Estimates, from a fitted model

Columns: ML-estimated band gap [eV]; ML-estimated thermal conductivity [W/(m K)]; ML-estimated melting temperature [kelvins]; ML-estimated rigidity modulus [GPa]; ML-estimated Debye temperature [kelvins]
Cs₂PdBr₄ = 1.95 0.79 730 5.1 110
Cs₂Ge₁.₇Si₀.₃S₅ = 3.11 0.72 880 7.8 161
ordered As₂Si₀.₅Sn₀.₅Zn = 1.29 4.20 1200 39 314
Ba4Ga2S2Se5 = 2.55 0.84 1400 21 206
Cs2Hf0.992W0.008Cl6 = 4.86 0.74 1100 6.8 140
K₂Sr₃Se₄ = 3.20 1.79 1500 16 214
Dy3Fe0.4Ga0.6O6 = 3.26 2.97 2200 65 417
tetragonal GaCu₀.₉Ag₀.₁Se₂ [I4̄2d] = 1.64 2.91 1200 28 255
Ag₁.₉₇Zn₀.₉₈Ge₀.₀₉Si₀.₈₃₇Sn₀.₀₉₃Se₄ = 2.09 0.411 1100 17 204
Sr₂Al₀.₉₂Mn₁.₀₈O₅ = 2.21 3.51 2100 62 466
TmV₂BrO₈ = 2.74 2.03 1200 29 331
KBi₂AsSe₅ = 0.81 0.51 870 14 164
Sr₃As₂Se₈ = 1.54 0.87 1100 17 206
La0.94Nd0.06ScO3 = 5.80 3.83 2500 90 522
Co₂IrOsS₇ = 0.40 5.2 1400 52 330
K₃CoCl₅ = 3.79 1.21 780 9 210
Mg₀.₉Sr₀.₁O = 7.00 8.0 2400 110 783
Sb₂S₀.₀₂Se₂.₉₈ = 1.15 0.91 860 14 175
Cd(GdSe₂)₂ = 1.90 1.79 1600 20 192
Pb0.96Sr0.04SbO2Br = 2.69 0.77 950 21 193
Sr₂SiO₂Se₂ = 3.57 1.44 1500 27 275
BaFe1.71Mg0.08Se3 = 0.23 1.21 1300 16 200
CdMo₄(PO₄)₆ = 1.96 4.09 1300 42 462
Sr3Sb2 = 1.20 1.31 1700 19 198